Crystal  Theory  Unrelaxed work of separation [J/m²]
monolayer tin selenide on a chromium(110) electrode  ML-r2SCAN+rVV10  4.11
monolayer bismuth oxybromide on a 1T-TaSe2 electrode  ML-r2SCAN+rVV10  0.23
monolayer tin selenide on a hafnium ditelluride electrode  ML-r2SCAN+rVV10  0.33
monolayer gallium telluride on a cobalt disilicide (110) electrode  ML-r2SCAN+rVV10  0.65
monolayer MoSi2N4 on a zinc(10-10) electrode  ML-r2SCAN+rVV10  0.34
monolayer platinum ditelluride on a tin(101) electrode  ML-r2SCAN+rVV10  0.53
monolayer zirconium diselenide on a zirconium nitride (100) electrode  ML-r2SCAN+rVV10  1.64
monolayer PtTe2 on In(101)  ML-r2SCAN+rVV10  0.57
monolayer PtTe2 on Pt3Sn(111)  ML-r2SCAN+rVV10  1.41
monolayer MoSi2N4 on As(01-12)  ML-r2SCAN+rVV10  0.32
monolayer SnSe on Al(110)  ML-r2SCAN+rVV10  1.04
monolayer zirconium trisulfide on a tin(100) electrode  ML-r2SCAN+rVV10  0.36
monolayer MoS2 on Pd(100)  ML-r2SCAN+rVV10  1.66
monolayer WSSe (S side down) on a zirconium silicon telluride electrode  ML-r2SCAN+rVV10  0.28
monolayer platinum diselenide on a Td-MoTe2 electrode  ML-r2SCAN+rVV10  0.28
monolayer PdSe2 on TiN(100)  ML-r2SCAN+rVV10  1.42
monolayer platinum diselenide on a silver(100) electrode  ML-r2SCAN+rVV10  0.91
monolayer h-BN on a zirconium carbide (100) electrode  ML-r2SCAN+rVV10  0.36
monolayer WSi2N4 on a rhodium ditelluride electrode  ML-r2SCAN+rVV10  0.29
monolayer MoSSe (S side down) on Cd(10-10)  ML-r2SCAN+rVV10  0.47
monolayer MoSSe (S side down) on a titanium carbide (100) electrode  ML-r2SCAN+rVV10  0.48
monolayer platinum disulfide on a hafnium nitride (100) electrode  ML-r2SCAN+rVV10  2.63
monolayer ZrS2 on Cu(100)  ML-r2SCAN+rVV10  1.27
monolayer antimonene on an iron(110) electrode  ML-r2SCAN+rVV10  1.65
monolayer tin selenide on a copper(111) electrode  ML-r2SCAN+rVV10  1.11
monolayer antimonene on a lead(100) electrode  ML-r2SCAN+rVV10  0.38
monolayer h-BN on a PdBi2 electrode  ML-r2SCAN+rVV10  0.27
monolayer molybdenum diselenide on a tantalum diselenide electrode  ML-r2SCAN+rVV10  0.32
monolayer tin monosulfide on an yttrium(0001) electrode  ML-r2SCAN+rVV10  4.32
monolayer indium monoselenide on a palladium(100) electrode  ML-r2SCAN+rVV10  1.38
monolayer gallium(II) sulfide on an yttrium(10-10) electrode  ML-r2SCAN+rVV10  6.24
monolayer antimony telluride on a cobalt disilicide (111) electrode  ML-r2SCAN+rVV10  0.66